{"formula": "Sc3GaTe6", "sg": "Cmc21", "case": "interstitial H, in the growth that favours it most", "xc": "ML-r2SCAN+rVV10 with HSE06 band edges", "remark": "further charges may be stable", "formation energy with Fermi level in mid gap [eV]": 1.5}
{"formula": "WIr3 on CdTe(110)", "xc": "ML-r2SCAN", "interface energy [J/m²]": 1.7}
{"formula": "hexagonal Mg (0001) contact to cubic C (100), lattice match 4", "xc": "ML-r2SCAN+rVV10 with HSE06 band edges", "remark": "this method failed a lab check", "electron barrier [eV]": 4.3}
{"formula": "BiGaO3/BaTi0.5Zr0.5O3 interface, strained to Ba0.5Pb0.5Zr0.5Ti0.5O3 (001)", "xc": "an ML model of a dielectric-dependent hybrid + SOC", "remark": "this method failed a lab check", "hole barrier from the first layer into the second [eV]": 0.8}
{"formula": "amorphous In63Ga32Zn5 oxide", "xc": "ML-r2SCAN", "remark": "a learned potential made the glass", "static dielectric constant": 15}
{"formula": "tetragonal Hf5Te4 (110) contact to tetragonal Bi2OS2 (001)", "xc": "ML-r2SCAN+rVV10 with HSE06 band edges", "remark": "this method failed a lab check", "electron barrier [eV]": -0.5}
{"formula": "Sn3Mg6B2N10", "sg": "C2, #5", "xc": "ML-PBEsol", "remark": "without LO-TO splitting", "highest zone-center phonon [cm⁻¹]": 1102}
{"formula": "Cd(0001) on LaScO3(010) (orthorhombic perovskite structure)", "xc": "ML-r2SCAN+rVV10", "remark": "this method failed a lab check", "work of separation [J/m²]": 1.2}
{"formula": "bcc Ta (110)/2H-AgAlO2 (10-10)", "xc": "ML-r2SCAN+rVV10", "remark": "this method failed a lab check", "work of separation [J/m²]": 2.9}
{"formula": "amorphous Co63Fe29Si8", "xc": "ML-r2SCAN", "remark": "a learned potential made the glass; the modulus is about 15% above a fully relaxed glass's", "Young's modulus [GPa]": 162}
{"formula": "CuAu (101) on a LaAlO3 (10−14) (rhombohedral perovskite structure) substrate", "xc": "ML-r2SCAN+rVV10", "remark": "this method failed a lab check", "work of separation [J/m²]": 1.0}
{"formula": "InAu11Ba", "sg": "C2/m, #12", "case": "neutral In vacancy, In-rich", "xc": "ML-r2SCAN", "formation energy [eV]": 1.0}